Predictions of a model fitted to DFT for possibly hypothetical materials (not calculations)

Calculations on R-3m NaInSe2(01-12) on R-3m Th3N4(0001) with ML-r2SCAN+rVV10 with HSE06 band edges yield a VBM of the film relative to the substrate of -1.19 eV.
Calculations on TiAs₂ (No. 58) with ML-DFT (r2SCAN) yield an estimated band gap of 0.00 eV.
With ML-HSE06 with spin–orbit coupling, we obtain for CdSSe (Se content 93.75%)/In₀.₂₅Al₀.₇₅As₀.₂₅Sb₀.₇₅ on InP(001) (remark: this method failed a lab check) a VBM of the first layer relative to the second layer of -1.27 eV.
Calculations on the (100) Be₆Si₅Au₄S₁₈ surface (No. 42) (from the bulk band edges) with ML-hybrid DFT (HSE06) yield an ionization potential (IP) of 6.40 eV.
Calculations on In₀.₇₅Al₀.₂₅As₀.₃₇₅Sb₀.₆₂₅/In₀.₆₂₅Al₀.₃₇₅As₀.₅Sb₀.₅ on InAs₀.₃₁₂₅Sb₀.₆₈₇₅(001) with ML-HSE06 with spin–orbit coupling (remark: this method failed a lab check) yield a VBM of the first layer relative to the second layer of 0.05 eV.
With ML-DFT (r2SCAN), we obtain for the (0001) surface of CoS2 (P-6m2) an Ead of S using r²SCAN of 0.53 eV.
Calculations on PtTe on H-terminated diamond(001) with ML-r2SCAN with HSE06 band edges (remark: this method failed a lab check) yield an electron Schottky barrier of 4.91 eV.
With ML-r2SCAN+rVV10, we obtain for melt-quenched amorphous C-S-N-H (27 at.% S, 9 at.% N and 6 at.% H, balance C, 3.048 g/cm3) (remark: a learned potential made the glass) a Young's modulus E of 341 GPa.